Surrogate-model predictions

Task: estimate the estimated r2SCAN+rVV10 result for P42/n Zr3Ge(100) on P42/n Zr3Si(100).
Answer: W_sep 4.37 J m-2

Task: estimate the estimated r2SCAN+rVV10 result for Rb₂PtS₂(011) [Immm] grown on GaN(10-10) [P6₃mc].
Answer: W_sep 0.56 J m-2